Within ML-RPBE, the (111) facet of Zr<sub>13</sub>Al<sub>3</sub> (Amm2) is found to have a CH<sub>3</sub> adsorption energy (RPBE) of -0.23 eV.

The (101) facet of MgGeN<sub>2</sub> (magnesium germanium nitride) (Pmna) (from the bulk band edges) was studied in ML-HSE06, where its VBM depth below vacuum equals 5.61 eV.

the GaAs<sub>0.125</sub>Sb<sub>0.875</sub>/In<sub>0.6875</sub>Al<sub>0.3125</sub>As<sub>0.875</sub>P<sub>0.125</sub> interface, strained to GaAs (001) was studied in ML-HSE06 + SOC (remark: this method failed a lab check), where its conduction band lineup (In<sub>0.6875</sub>Al<sub>0.3125</sub>As<sub>0.875</sub>P<sub>0.125</sub> measured from GaAs<sub>0.125</sub>Sb<sub>0.875</sub>) equals -0.27 eV.

Within ML-r2SCAN+D3, non-crystalline Ge<sub>13</sub>Se<sub>87</sub> (remark: a learned potential made the glass) is found to have a predicted band gap excluding tail states of 1.71 eV.

Within ML-r2SCAN, the (10-11) facet of MoMnIr<sub>6</sub> (P-6m2) is found to have a surface energy per unit area of 3.01 J m⁻².

Within ML-HSE06 + SOC, AlAs0.25Sb0.75/In0.9375Ga0.0625P on GaSb(001) (remark: this method failed a lab check) is found to have a valence band lineup (AlAs<sub>0.25</sub>Sb<sub>0.75</sub> measured from In<sub>0.9375</sub>Ga<sub>0.0625</sub>P) of 0.31 eV.

Cd0.375Mg0.625S0.9375Te0.0625/In0.5625Al0.4375P on InSb(110) was studied in ML-HSE06 + SOC (remark: this method failed a lab check), where its conduction band lineup (In<sub>0.5625</sub>Al<sub>0.4375</sub>P measured from Cd<sub>0.375</sub>Mg<sub>0.625</sub>S<sub>0.9375</sub>Te<sub>0.0625</sub>) equals -0.14 eV.

Within ML-r2SCAN+rVV10, without spin-orbit coupling, over all directions, Rb<sub>2</sub>ScCuP<sub>2</sub> (P-4m2) is found to have an effective mass of electrons of 0.71 m0.

Ni<sub>17</sub>O<sub>4</sub>(AsO<sub>6</sub>)<sub>2</sub>(AsO<sub>4</sub>)<sub>4</sub> (P2/m) was studied in ML-r2SCAN+U, where its shear modulus equals 76 GPa.

The (101) surface of MgZnSiO4 (Pnma) was studied in ML-r2SCAN, where its VBM depth below vacuum equals 5.82 eV.

The (110) surface of Sr4Nb4O11 (P4/mmm) was studied in ML-r2SCAN+rVV10, where its surface energy per unit area equals 1.45 J m⁻².

Li<sub>3</sub>Pd<sub>5</sub> (C2/m) was studied in ML-r2SCAN, where its formation enthalpy equals -0.34 eV/atom.

the Sc<sub>0.9</sub>Si<sub>0.1</sub>O<sub>1.55</sub>–InGaAs<sub>2</sub> interface was studied in ML-r2SCAN with hybrid band edges (remark: a learned potential made the glass; this method failed a lab check), where its conduction band lineup (Sc<sub>0.9</sub>Si<sub>0.1</sub>O<sub>1.55</sub> measured from InGaAs<sub>2</sub>) equals 2.99 eV.

non-crystalline 81SiO<sub>2</sub>·19CaO was studied in ML-r2SCAN+rVV10 (remark: a learned potential made the glass), where its Young's modulus equals 65 GPa.

Ba<sub>9</sub>Al<sub>6</sub>Ge<sub>2</sub>Se<sub>22</sub> (C2/c) was studied in ML-r2SCAN+rVV10 (remark: without LO-TO splitting), where its highest phonon wavenumber at q = 0 (without LO–TO splitting) equals 421 cm-1.

Within ML-r2SCAN+rVV10, hexagonal PtSn(10-10) deposited on orthorhombic BaMgF<sub>4</sub>(010) (remark: this method failed a lab check) is found to have an ideal work of separation (W<sub>sep</sub>) of 0.34 J m⁻².